# Neural-network predictions for real and hypothetical materials (not calculations)

Compound, Space group, Method, Surface energy γ [J m-2]
SrLa4Sb4(310) surface, I4/m, ML-DFT (r2SCAN), 0.6